Surrogate-model predictions

ML-predicted r2SCAN+rVV10 gives a film of Os(0001) on NdTe(100) a work of separation of 2.5 J/m². ML-predicted r2SCAN+rVV10 gives P-3m1 SnSe2(0001) on R-3m TlSbTe2(0001) a work of separation of 0.27 J/m². ML-predicted r2SCAN+rVV10 gives Fd-3m HfMo2(100) on Pnma Ba3GeO(010) (remark: this method failed a lab check: work of separation) a work of separation of 1.89 J/m². ML-predicted r2SCAN+rVV10 predicts that P63/mmc V2AlC(0001) on Pnma YCrO3(100) (remark: this method failed a lab check: work of separation) has a work of separation of 3.24 J/m². ML-predicted r2SCAN+rVV10 predicts that a film of AgCl(100) on orthorhombic BaTiO3(100) has a work of separation of 1.17 J/m². ML-predicted r2SCAN+rVV10 gives a film of Ni2Ge(100) on YMg(110) a work of separation of 2.95 J/m². ML-predicted r2SCAN+rVV10 predicts that the interface between Ag(001) and LaGaO3(120) (remark: this method failed a lab check: a work of adhesion's change between two substrates) has a work of separation of 0.81 J/m². ML-predicted r2SCAN+rVV10 gives a film of PdSb2(110) on RuSb2(110) (remark: this method failed a lab check: work of separation) a work of separation of 1.79 J/m². ML-predicted r2SCAN+rVV10 gives a film of MgAu(110) on Ca2Ge(100) (remark: this method failed a lab check: work of separation) a work of separation of 1.16 J/m². ML-predicted r2SCAN+rVV10 predicts that AgMg(110) on V-ended V2AlC(0001) (211 MAX structure) (remark: this method has passed no lab check, and failed one on pairs that react) has a work of separation of 3.31 J/m². ML-predicted r2SCAN+rVV10 predicts that a film of HfN(100) on TiSi2(021) (Cmcm) has a work of separation of 2.25 J/m². ML-predicted r2SCAN+rVV10 predicts that the interface between Rh(001) and Ta-terminated Ta2B(001) (remark: this method has passed no lab check, and failed one on pairs that react) has a work of separation of 6.15 J/m². ML-predicted r2SCAN+rVV10 gives P63/mmc V2AlC(0001) on R-3m KErTe2(10-14) (remark: this method failed a lab check: work of separation) a work of separation of 1.81 J/m². ML-predicted r2SCAN+rVV10 predicts that Pm-3m YbIn(100) on Im-3m Cs(100) has a work of separation of 0.89 J/m². ML-predicted r2SCAN+rVV10 predicts that the interface between Ta(110) and SrSnO3(001) (remark: this method failed a lab check: a work of adhesion's change between two substrates) has a work of separation of 4.07 J/m². ML-predicted r2SCAN+rVV10 gives a film of Sr4As2O(001) on K2UO4(001) a work of separation of 0.53 J/m². ML-predicted r2SCAN+rVV10 gives a film of YCo5(10-10) on V3Ge(110) a work of separation of 5.19 J/m². ML-predicted r2SCAN+rVV10 gives a film of Bi2O2Te(103) on CaBr2(010) a work of separation of 0.35 J/m². ML-predicted r2SCAN+rVV10 gives Pm-3m Fe4N(110) on I4/mcm AgAuF4(100) (remark: this method failed a lab check: work of separation) a work of separation of 3.89 J/m². ML-predicted r2SCAN+rVV10 predicts that F-43m GaSb(110) on F-43m NbFeSb(110) has a work of separation of 2.45 J/m². ML-predicted r2SCAN+rVV10 gives a film of Ti3AlC(100) on Ge(110) (remark: this method failed a lab check: work of separation) a work of separation of 2.49 J/m². ML-predicted r2SCAN+rVV10 gives a film of TiH2(101) on IrSi(010) a work of separation of 3.06 J/m². ML-predicted r2SCAN+rVV10 predicts that a film of ScPt(110) on LuNbO4(110) (remark: this method failed a lab check: work of separation) has a work of separation of 1.84 J/m². ML-predicted r2SCAN+rVV10 predicts that a film of Mo(110) on Cr(110) has a work of separation of 4.66 J/m². ML-predicted r2SCAN+rVV10 gives a film of Y2BiO2(101) on ZrRh3(100) a work of separation of 2.07 J/m². ML-predicted r2SCAN+rVV10 predicts that a film of V2MoO8(010) on SrMg2As2(0001) has a work of separation of 1.33 J/m². ML-predicted r2SCAN+rVV10 gives P63/mmc TiSe(10-10) on Fm-3m NbN(100) a work of separation of 0.97 J/m². ML-predicted r2SCAN+rVV10 predicts that a film of PtSe2(0001) on BaAg5(11-21) has a work of separation of 0.94 J/m². ML-predicted r2SCAN+rVV10 predicts that a film of NaN3(01-12) on BaO2(001) has a work of separation of 0.38 J/m². ML-predicted r2SCAN+rVV10 predicts that a film of MoP(10-11) on AlB2-type YSi2(10-10) has a work of separation of 2.73 J/m². ML-predicted r2SCAN+rVV10 predicts that a film of TaB2(10-11) on Cu6Sn5(001) has a work of separation of 2.05 J/m². ML-predicted r2SCAN+rVV10 predicts that a film of MnAl(001) on Bi2O2Se(112) (remark: this method failed a lab check: work of separation) has a work of separation of 1.87 J/m².